Task: estimate the ML-r2SCAN result for Al with Cl in solid solution (850 K).
Answer: ΔG_seg (bulk → GB) -1.39 eV